Estimates, from a fitted model

For each compound: ML-estimated formation enthalpy [eV/atom]; ML-estimated thermal conductivity [W/m·K]; ML-estimated highest Γ-point phonon frequency [THz]
CsO3 (caesium ozonide): -0.68 0.85 35.6
Al1 Mn2 Ti1: -0.39 16.8 10.5
Ga12Ta: -0.12 21.2 6.88
Ce10 O12 S3: -3.6 3.37 12.6
H2 N1 Nb1 (P2_1/m): -0.51 21.3 59.5
Mg1 Si2: -0.03 15.0 12.4
N11 Si6 Y3: -1.5 9.1 32.8
InKO2: -1.9 5.9 14.5
Cd2 Ti1: -0.11 23.5 6.52
Mn0.3O2Zr0.7: -3.2 4.20 22.6
NiH2 (nickel(II) hydride): 0.01 40.3 35.3
In0.83Pd1.17: -0.60 27.9 6.29
K1 N7 P1: 0.16 2.46 60.5
CsEu0.1Yb0.9Se2: -1.8 1.10 5.66
Mo2 O6 Re1 (P4_2/mnm): -1.9 13.8 22.9
Hf0.993P0.007O2: -3.9 8.3 23.4
GdAl1.26Zn1.74: -0.46 20.8 8.00
HfFe: -0.29 57 6.03
Rb1 Se6 Tc1 Te2 Zn4: -0.70 0.91 9.25
TcI4 (technetium(IV) iodide): -0.24 0.97 7.22
In1 O4 Tm1: -2.5 2.47 23.5
Ge4 Hf5: -0.79 7.9 8.16
Co4.3Mo8.7: 0.01 18.6 9.54
S8 Se7: -0.01 1.85 11.6